## amorphous Si58Al42 oxide
ML-DFT-r2SCAN results
remark: a learned potential made the glass
static dielectric constant: 5.2

## amorphous Na-doped SiO2 (15 cation % Na)
ML-DFT-r2SCAN results
remark: a learned potential made the glass
static dielectric constant: 4.6

## amorphous Sr-doped ZrO2 (10 cation % Sr)
ML-DFT-r2SCAN results
remark: a learned potential made the glass
static dielectric constant: 23

## amorphous Zr-Ti-Ta-O (cation ratio Zr:Ti:Ta = 47:36:17)
ML-DFT-r2SCAN results
remark: a learned potential made the glass
static dielectric constant: 25

## amorphous Si45P42Al7Ti6 oxide
ML-DFT-r2SCAN results
remark: a learned potential made the glass
static dielectric constant: 4.8

## amorphous gallium-germanium-tellurium (27 at.% Ga, 11 at.% Ge and 62 at.% Te)
ML-DFT-r2SCAN results
remark: a learned potential made the glass
static dielectric constant: 19

## amorphous B66Pb34 oxide
ML-DFT-r2SCAN results
remark: a learned potential made the glass
static dielectric constant: 11

## amorphous In-Al-Hf-O (cation ratio In:Al:Hf = 55:27:18)
ML-DFT-r2SCAN results
remark: a learned potential made the glass
static dielectric constant: 15

## amorphous Si0.618C0.303N0.079:H (24 at.% H, 2.510 g/cm3)
ML-DFT-r2SCAN results
remark: a learned potential made the glass
static dielectric constant: 11

## amorphous Si41Y35Al24 oxynitride with 30% N
ML-DFT-r2SCAN results
remark: a learned potential made the glass
static dielectric constant: 12

## amorphous silicon-tellurium-selenium (36 at.% Si, 23 at.% Te and 41 at.% Se)
ML-DFT-r2SCAN results
remark: a learned potential made the glass
static dielectric constant: 7.2

## amorphous Si52Pd40Ga8 oxide
ML-DFT-r2SCAN results
remark: a learned potential made the glass
static dielectric constant: 7.2

## amorphous (Ti0.9Hf0.1)O2
ML-DFT-r2SCAN results
remark: a learned potential made the glass
static dielectric constant: 31

## amorphous SiC0.583N0.5 (2.631 g/cm3)
ML-DFT-r2SCAN results
remark: a learned potential made the glass
static dielectric constant: 11

## amorphous Pb-Si-O (cation ratio Pb:Si = 74:26)
ML-DFT-r2SCAN results
remark: a learned potential made the glass
static dielectric constant: 17

## amorphous W-doped TiO2 (20 cation % W)
ML-DFT-r2SCAN results
remark: a learned potential made the glass
static dielectric constant: 25

## amorphous aluminum-nitrogen-oxygen-hydrogen (71 at.% Al, 8 at.% N, 10 at.% O and 11 at.% H, 2.040 g/cm3)
ML-DFT-r2SCAN results
remark: a learned potential made the glass
static dielectric constant: 12

## amorphous Ba90Ni10 oxide
ML-DFT-r2SCAN results
remark: a learned potential made the glass
static dielectric constant: 18

## amorphous (Hf0.51Si0.39Zr0.1)O2
ML-DFT-r2SCAN results
remark: a learned potential made the glass
static dielectric constant: 12

## amorphous germanium-phosphorus-selenium (10 at.% Ge, 5 at.% P and 85 at.% Se)
ML-DFT-r2SCAN results
remark: a learned potential made the glass
static dielectric constant: 8

## amorphous Al-Si-Y-O (cation ratio Al:Si:Y = 56:38:6)
ML-DFT-r2SCAN results
remark: a learned potential made the glass
static dielectric constant: 6.9

## amorphous Ga-Sn-Zn-O (cation ratio Ga:Sn:Zn = 50:36:14)
ML-DFT-r2SCAN results
remark: a learned potential made the glass
static dielectric constant: 13

## amorphous Si79B21 oxynitride with 50% N
ML-DFT-r2SCAN results
remark: a learned potential made the glass
static dielectric constant: 5.6

## amorphous Si32.8La4.5O43.9N18.8
ML-DFT-r2SCAN results
remark: a learned potential made the glass
static dielectric constant: 8